Estimated by a model fitted to DFT

{"formula": "rutile TiO2", "sg": "P42/mnm, tetragonal", "case": "As interstitial migration, q=+1", "xc": "ML-HSE", "migration barrier [eV]": 0.87}
{"formula": "monoclinic ZrO2", "case": "Re-on-Zr substitution adjacent to a W-on-Zr substitution (Re_Zr–W_Zr)", "xc": "ML-HSE", "remark": "shallow levels aren't counted", "(3+/2+) CTL above the VBM [eV]": 2.8}
{"formula": "4H-SiC", "sg": "P63mc, hexagonal", "case": "diffusion of Si-site Mg via Si vacancies, q=-4", "xc": "ML-predicted r²SCAN", "migration barrier [eV]": 3.62}
{"formula": "diamond-cubic C", "sg": "Fd-3m, cubic", "case": "diffusion of C-site Bi via C vacancies, q=0", "xc": "estimated r²SCAN", "migration barrier [eV]": 10.66}
{"formula": "α-Al2O3", "case": "Ti-on-Al substitution adjacent to Cu at an interstitial site (Ti_Al–Cu_i)", "xc": "ML-predicted HSE", "association energy (positive if bound) for Ti_Al⁺ + Cu_i³⁺ → (Ti_Al-Cu_i)⁴⁺ [eV]": -1.2}
{"formula": "wurtzite GaN", "sg": "P63mc", "case": "Li on Ga's site next to Si on N's site", "xc": "surrogate HSE", "association energy (positive if bound) for Fermi energy at mid-gap [eV]": 1.88}
{"formula": "indium gallium zinc oxide InGaZnO4", "sg": "P2/m, monoclinic", "case": "Ti-on-In substitution adjacent to a vacant Ga site (Ti_In–Va_Ga), ordered alloy", "xc": "estimated HSE", "remark": "shallow levels aren't counted", "(2+/+) CTL above the VBM [eV]": 0.05}
{"formula": "hafnium zirconium oxide HfZrO4", "sg": "Pc, monoclinic", "case": "As-on-O substitution adjacent to a W-on-Zr substitution (As_O–W_Zr), ordered alloy", "xc": "ML-predicted HSE", "association energy (positive if bound) for Fermi energy at the conduction band edge [eV]": 0.34}